Calculated results with some random noise added

- wurtzite GaN [P63mc], C on the Ga sublattice and substitutional Cd on the Ga site on neighbouring sites: approximate HSE06 binding energy with the Fermi level at the valence band's top 1.5 eV
- CuAu-type InGaAs2, complex of Be replacing a Ga atom and a Te atom occupying an As site, an ordered alloy: approximate HSE06 binding energy (positive if they attract) (Be_Ga(-1) + Te_As(+1) → Be_Ga–Te_As(0)) 0.23 eV
- m-ZrO2, Ge_Zr-Hf_Zr complex: approximate HSE06 binding energy (positive if they attract) (Fermi level at mid-gap) 0.26 eV
- SiGe, ordered as zinc blende (the real alloy is random), Sn_Ge-O_i complex: approximate HSE06 (remark: Sn_Ge–O_i(0) can rearrange into a lower defect; Sn_Ge(0) can rearrange into a lower defect) Fermi-level-dependent binding energy at the valence band's top -0.21 eV
- quartz-type GeO2, P substituting for Ge as a nearest neighbour of a single Al atom replacing Ge: approximate HSE06 (remark: the host may rearrange around P_Ge(-1)) pair binding energy for a Fermi level at the conduction band's bottom 0.76 eV
- monoclinic HfO2, nearest-neighbor pair of Si at a Hf site and S at an O site: approximate HSE06 (remark: a level of S_O–Si_Hf may be missing) defect-pair binding energy for S_O(0) + Si_Hf(0) → S_O–Si_Hf(0) 2.05 eV
- wurtzite ZnO, extra, interstitial Zn atom beside Cu substituting for Zn: approximate HSE06 binding energy (positive if they attract) (Cu_Zn(0) + Zn_i(+2) + e⁻ → Cu_Zn–Zn_i(+1)) 2.52 eV
- HfZrO4 [Pc], Sc_Hf-Ti_Hf pair, an ordered alloy: approximate HSE06 binding energy (attraction positive) for Sc_Hf(0) + Ti_Hf(0) → Sc_Hf–Ti_Hf(0) 0.04 eV
- diamond cubic Si [Fd-3m], Se on Si's site next to Zn on Si's site: approximate HSE06 neutral complex dissociation energy 2.63 eV
- wurtzite BeO [P63mc], V_O-H_i complex: approximate HSE06 neutral binding energy 2.29 eV
- orthorhombic Si2N2O, nearest-neighbor pair of substitutional P on the Si sublattice and F in place of one O atom: approximate HSE06 (remark: the host may rearrange around F_O(0)) binding energy of the neutral pair 4 eV
- bixbyite In2O3, Zn_In-Zn_In complex: approximate HSE06 (remark: the host may rearrange around Zn_In–Zn_In(+2); the host may rearrange around Zn_In(+1)) pair binding energy at total charge +2 0.98 eV
- β-Ga2O3, Li on Ga's site next to Li on Ga's site: approximate HSE06 (remark: Li_Ga–Li_Ga(-4) may not be converged) binding energy (positive if they attract) (Li_Ga(-2) + Li_Ga(-2) → Li_Ga–Li_Ga(-4)) -1.49 eV
- cubic GaAs, N atom occupying an As site paired with a Se atom occupying an As site: approximate HSE06 binding energy, neutral complex from neutral partners 0.17 eV
- diamond, B on C's site next to S on C's site: approximate HSE06 binding energy of the complex formed via B_C(-1) + S_C(0) → B_C–S_C(-1) 0.42 eV
- θ-Al2O3 [C2/m], N atom occupying an O site beside Mg substituting for Al: approximate HSE06 (remark: Mg_Al–N_O(+3) has rearranged away from the named sites; the host may rearrange around Mg_Al–N_O(+3)) charge-conserving binding energy for Mg_Al(0) + N_O(+3) → Mg_Al–N_O(+3) 1.41 eV
- wurtzite AlN, Ge at a site normally held by Al in the first coordination shell of Ge at a site normally held by Al: approximate HSE06 charge-neutral pair binding energy 1.43 eV
- 2H-WSe2, nearest-neighbour pair of one H atom in an interstitial position and H at an interstitial site: approximate HSE06 binding energy evaluated at the valence band's top -0.32 eV
- B3 AlAs, carbon substituting for arsenic paired with a V_As vacancy: approximate HSE06 stabilization energy of the pair in C_As(-1) + v_As(+1) → C_As–v_As(0) 0.6 eV
- cubic ZnSe, substitutional Al on the Zn site immediately neighbouring substitutional Al on the Zn site: approximate HSE06 defect-pair binding energy for Al_Zn(+1) + Al_Zn(+1) → Al_Zn–Al_Zn(+2) -0.51 eV
- α-Ge, complex of In substituting for Ge and S replacing a Ge atom: approximate HSE06 association energy for In_Ge(-1) + S_Ge(+1) → In_Ge–S_Ge(0) 1.06 eV